Surrogate-model predictions

film of Ti(0001) [P63/mmc] on CuSe2(010) [Pnnm]
functional: ML-r²SCAN+rVV10
work of separation: 4.2 J/m²